NiCoO$_2$ [I$\bar{4}$2d, No. 122], point defect Co$_{i}$, at the defect's most favorable μ limit
functional: ML-r2SCAN with HSE06 band edges
remark: further charges may be stable
formation energy in the +2 charge state with the Fermi level at the valence band maximum: 0.6 eV

La4Ag4Te3SeS4 [P21]
functional: ML-r2SCAN
maximum longitudinal piezoelectric voltage coefficient: 21 mV m/N

Cu3Pt2 [P-421m]
functional: ML-r2SCAN
√⟨v_F²⟩: 5.4 ×10⁵ m/s

SrMnTi$_2$O$_6$ [R3, No. 146]
functional: ML-r2SCAN+U
zero-point energy: 64 meV/atom

AlZn$_6$AgO$_7$ [Ima2, No. 46]
functional: ML-r2SCAN
ρ·λ: 212 ×10⁻¹⁶ Ω m²

Ba$_6$Zn$_3$In$_2$Sn$_3$N$_5$ [R3m, No. 160]
functional: ML-r2SCAN+rVV10
energy of the lowest plasmon mode: 10 eV

GaNd$_2$N$_3$ [Cm, No. 8]
functional: ML-r2SCAN
magnitude of the piezoelectric charge constant under hydrostatic pressure: 3.6 pC/N

BaGeF$_4$ [Pna2$_1$, No. 33]
functional: ML-r2SCAN+U
m$_e$* (DOS): 2.6 m0

CaCr$_2$O$_4$ [Cmcm, No. 63], calculated at 300 K
functional: ML-r2SCAN+U
percentage of κ$_{lat}$ carried by phonon coherences: 2

amorphous Se74Sn26 oxide
functional: ML-r2SCAN with HSE06's shift
remark: a learned potential made the glass; this method failed a lab check
real part of the refractive index at 633 nm: 1.89

Ba4YScMnTe8Rh [P4/nmm]
functional: ML-r2SCAN+rVV10
electronic density of states at the Fermi level N(E$_F$): 0.18 per eV per atom

NaAlSeO5 [C2/c]
functional: ML-r2SCAN
atomization energy per atom: 4.4 eV/atom